Surrogate-model predictions

| formula | functional | remark | W$_{sep}$ [J m⁻²] |
|---|---|---|---|
| Im-3m Nb(110) on Pnma Ni2Ge(001) | surrogate r2SCAN+rVV10 | - | 4.3 |
| Rh(001)/α-cristobalite-type SiO$_2$(111) | surrogate r2SCAN+rVV10 | this method failed a lab check: a work of adhesion's change between two substrates | 1.03 |
| RuAl(110)/TaSi$_2$(10$\bar{1}$1) | surrogate r2SCAN+rVV10 | this method has passed no lab check, and failed one on pairs that react | 4.29 |
| P63/mmc Tc(10-10) on R-3m KLaO2(10-14) | surrogate r2SCAN+rVV10 | this method failed a lab check: work of separation | 1.13 |
| Mo$_2$GaC(0001)/Ir$_2$Si(001) | surrogate r2SCAN+rVV10 | - | 5.2 |
| CuAu(110)/WB$_2$(0001) | surrogate r2SCAN+rVV10 | - | 4.23 |
| TiSe$_2$(0001)/BaAg$_2$(011) | surrogate r2SCAN+rVV10 | - | 1.17 |
| WS$_2$(0001)/K$_2$Se(111) | surrogate r2SCAN+rVV10 | - | 0.25 |
| Pd(001) on Ga-ended Ti2GaC(0001) (211 MAX structure) | surrogate r2SCAN+rVV10 | this method has passed no lab check, and failed one on pairs that react | 4.58 |
| La$_2$TiO$_5$(100)/ZnSnP$_2$(110) | surrogate r2SCAN+rVV10 | - | 1.54 |
| I4/mmm NbGa3(101) on Pm-3m Ni3Si(110) | surrogate r2SCAN+rVV10 | - | 4.24 |
| MoGe$_2$(001)/Ni$_3$B(001) | surrogate r2SCAN+rVV10 | - | 4.1 |
| Zn(0001) on Ta2O5(111) (B-type pentoxide structure) | surrogate r2SCAN+rVV10 | this method failed a lab check: a work of adhesion's change between two substrates | 0.41 |
| tetragonal BaTiO$_3$(110)/InGaO$_3$(11$\bar{2}$0) | surrogate r2SCAN+rVV10 | - | 1.51 |
| Fm-3m Ar(100) on I4/mmm Sr4As2O(001) | surrogate r2SCAN+rVV10 | - | 0.11 |
| In(101)/Na(110) | surrogate r2SCAN+rVV10 | - | 0.94 |